In place of calculations or measurements, all entries below give a machine-learned model's estimate of what the named method would yield. Some random noise has been added.

For a system consisting of an interface holding Al impurities at 4.4e14 cm⁻² between NiAl(110) and TiO2-ended cubic perovskite-type SrTiO3(001) (remark: not checked against measurements), the ML-estimated r2SCAN film-substrate work of separation (including relaxation, with the impurity remaining on the surface where it is more stable) is about 1.8 J/m2.
According to ML-estimated r2SCAN+rVV10, the relaxed work of separation (impurity left on the energetically preferred surface) for an interface holding 0.75 ML of F between Ag(001) and BaF2(111) (fluorite structure) (remark: this method failed a lab check: a work of adhesion's change between two substrates) equals 0.74 J/m2.
Method: ML-estimated r2SCAN+rVV10; property: separation energy per unit area (after relaxation, impurity kept on the side that minimizes the energy); structure: a film of Cu(001) on Mo2N(001) (anti-anatase structure) with 8.9e14 atoms/cm² of F at the interface (remark: this method has passed no lab check, and failed one on pairs that react); value: 1.4 J/m2.
For Ag(001) bonded to ZnO(10-10) (wurtzite structure) with Mn impurities at 2.0e14 cm⁻² in between (remark: not checked against measurements), ML-estimated r2SCAN gives the relaxed work of adhesion as 1.06 J/m2.
Modelling NiGe(210) (MnP structure) covered first with O impurities at 1.2e15 cm⁻² and then with Fe(110) (remark: not checked against measurements) with ML-estimated r2SCAN, one finds that the interfacial work of separation (both surfaces relaxed, impurity retained by the one that binds it more strongly) is 1.2 J/m².
Within ML-estimated r2SCAN, the work of separation (relaxed separated slabs minus the joined interface, per unit area, with the impurity on its preferred side) for the CoAl(110)/TiSi2(111) (C54 structure) junction incorporating 7.8e14 atoms/cm² of S (remark: not checked against measurements) comes to 0.9 J/m².
Result for Sr-ended cubic perovskite-type SrVO3(001) covered first with 2.3 atoms/nm² of Cl and then with W(110) (remark: not checked against measurements), ML-estimated r2SCAN level, work of separation after relaxation: 0.16 J/m².
We consider a film of TiN(001) on polar orthorhombic hafnia-type HfO2(100) with 0.65 ML of O at the interface (remark: this method failed a lab check: a work of adhesion's change between two substrates), for which the ML-estimated r2SCAN+rVV10 interfacial work of separation (both surfaces relaxed, impurity retained by the one that binds it more strongly) is about 0.5 J/m².
Q: What is the ML-estimated r2SCAN relaxed separation energy per unit area for a film of Pd(111) on HfO2(210) (polar orthorhombic hafnia structure) with C at 7.0 atoms per nm² at the interface (remark: not checked against measurements)? A: 0.53 J/m².
The table lists the ML-estimated r2SCAN+rVV10 work of separation for the Ir(001)/rutile-type IrO2(101) interface with H impurities at 1.2e15 cm⁻² (remark: this method has passed no lab check, and failed one on pairs that react) as about 1.6 J/m2.
The ML-estimated r2SCAN+rVV10 result for the relaxed adhesion energy (work per area to split the interface, minimized over which surface keeps the impurity) of ruthenium diboride-type OsB2(110) covered first with Mn at 0.36 monolayer coverage and then with Ir(111) (remark: this method has passed no lab check, and failed one on pairs that react) is 4.3 J/m2.
The work of separation (relaxed, with the impurity staying on whichever surface gives the lower energy) that ML-estimated r2SCAN assigns to the Co(0001)/ZrO2(101) (tetragonal zirconia structure) interface after the addition of S at an areal density of 13.2 nm^-2 (remark: not checked against measurements) is 0.0 J/m².
Method: ML-estimated r2SCAN+rVV10; property: work of adhesion (energy per area to part the interface into relaxed surfaces, leaving the impurity where the energy is lower); structure: Bi(0001) in contact with MoSi2(110) (molybdenum disilicide structure) across an interface containing Cl at a dose of 2.4e14 cm^-2 (remark: this method has passed no lab check, and failed one on pairs that react); value: 0.6 J/m².
